Estimated by a model fitted to DFT

| crystal | method | remark | work of separation [J/m²] |
|---|---|---|---|
| P6₃/mmc PtSb(10-10) deposited on Cmcm CrB(010) | surrogate r2SCAN+rVV10 | - | 2.53 |
| P63/mmc Nb2AlC(0001) on P63/mmc WB2(0001) | surrogate r2SCAN+rVV10 | - | 6.52 |
| P21/m Bi2In4S9(100) on I-42d CuAlSe2(110) | surrogate r2SCAN+rVV10 | - | 0.49 |
| P4/mmm TaRu(110) deposited on Pm-3m ZrRh₃(110) | surrogate r2SCAN+rVV10 | - | 5.57 |
| Pnma IrGe(001) deposited on Fm-3m Al(110) | surrogate r2SCAN+rVV10 | - | 2.68 |
| R-3m RbErS2(0001) on R-3m La2GeI2(0001) | surrogate r2SCAN+rVV10 | - | 0.23 |
| Imm2 Cu₂SnTe₃(101) deposited on P4/mmm CoPt(100) | surrogate r2SCAN+rVV10 | - | 2.55 |
| P6₃mc ZnS(10-10) [4H polytype] deposited on I4/mmm Bi₂O₂Se(101) | surrogate r2SCAN+rVV10 | - | 0.65 |
| Pm-3m Ba₃SnO(111) deposited on Pnma Co₂Si(100) | surrogate r2SCAN+rVV10 | - | 2.53 |
| Pm-3m Ca₃SnO(110) deposited on P2₁3 OsSi(110) | surrogate r2SCAN+rVV10 | - | 2.14 |
| P6/mmm ThIr₅(0001) deposited on Pnnm PtGe₂(101) | surrogate r2SCAN+rVV10 | - | 3.68 |
| Fm-3m Ag(111) deposited on I4/mmm CsAuCl₃(112) | surrogate r2SCAN+rVV10 | this method failed a lab check: work of separation | 0.8 |